formula & functional & remark & electron barrier height [eV] \\
\hline
cubic CaO(100) covered by rutile IrO2(110) & ML-r2SCAN+rVV10 with HSE06 band edges & this method failed a lab check & 4.0 \\
monoclinic Ba3As14(010) covered by cubic Laves phase YNi2(100) & ML-r2SCAN+rVV10 with HSE06 band edges & this method failed a lab check & 0.9 \\
monoclinic La2Si2O7(011) covered by α-Ga(111) & ML-r2SCAN+rVV10 with HSE06 band edges & this method failed a lab check & 3.3 \\
orthorhombic GdAlO3(110) covered by hcp Os(0001) & ML-r2SCAN+rVV10 with HSE06 band edges & this method failed a lab check; 4f levels left out & 3.3 \\